Machine-learning estimates, not calculations

We ran estimated r2SCAN+rVV10 on Fd-3m YNi2(111) on Fm-3m PrH2(111) and found that its work of separation is 2 J/m².

We ran estimated r2SCAN+rVV10 on P63/mmc Ru(10-10) on P42/nmc ZrO2(100) (remark: this method failed a lab check: work of separation) and found that its work of separation is 1.8 J/m².

When the Ag(111)/MgBr2(0001) interface is calculated with estimated r2SCAN+rVV10 (remark: this method failed a lab check: work of separation), the work of separation is 0.3 J/m².

When the ScPt3(100)/Ag3AsS4(010) interface is calculated with estimated r2SCAN+rVV10 (remark: this method failed a lab check: work of separation), the work of separation is 2.1 J/m².

When the HfW2(110)/Pd3B(001) interface is calculated with estimated r2SCAN+rVV10, the work of separation is 4.8 J/m².

We ran estimated r2SCAN+rVV10 on the Cu(111)–Ti-terminated Ti5Si3(0001) interface (remark: this method has passed no lab check, and failed one on pairs that react) and found that its work of separation is 2.9 J/m².

When the LaMg(100)/LiH(100) interface is calculated with estimated r2SCAN+rVV10 (remark: this method failed a lab check: work of separation), the work of separation is 0.4 J/m².

We ran estimated r2SCAN+rVV10 on the bcc W(100)/Mo3B2(100) interface and found that its work of separation is 7.2 J/m².

We ran estimated r2SCAN+rVV10 on P63/mmc NiSb(10-11) on P42/nmc Nb4O5(100) and found that its work of separation is 3 J/m².

We ran estimated r2SCAN+rVV10 on Fm-3m Co2FeSi(100) on I-4 ZnGa2Te4(100) (remark: this method failed a lab check: work of separation) and found that its work of separation is 1.6 J/m².

When the ZrS(001)/HoS(100) interface is calculated with estimated r2SCAN+rVV10, the work of separation is 0.8 J/m².

When the HfSe2(0001)/SnO2(101) interface is calculated with estimated r2SCAN+rVV10, the work of separation is 0.3 J/m².